A fitted model's guesses for real and hypothetical materials:

F-43m ZnSe(100) on Fd-3m La2Sn2O7(100) was studied in ML-r2SCAN+rVV10 (remark: this method failed a lab check), where its ideal work of separation (W_sep) equals 1.90 J/m². Within ML-r2SCAN+rVV10, a-Zr27Sc3.8Al3.8O65.4 (remark: a learned potential made the glass) is found to have a volumetric mass density of 5.16 g/cm^3. a Ga0.8125In0.1875Sb/InSb0.25P0.75 heterostructure grown on GaSb(110) was studied in ML-HSE06 + spin-orbit coupling (remark: this method failed a lab check), where its VBO (first layer − the second layer) equals 0.63 eV. Within ML-r2SCAN with HSE06 band edges, a substitutional Cl impurity at the O site (Cl_{O}) in Ba3Ti2O7 (space group Fmm2, #42) (in the growth that favours it most) (remark: further charges may be stable) is found to have a midgap formation energy of -0.08 eV.